Surrogate-model predictions for materials that may not exist.

According to ML-DFT-r2SCAN, tetragonal As4B4CoNi3Sr4 (space group P-42m, No. 111) has a bulk elastic modulus of 80 GPa.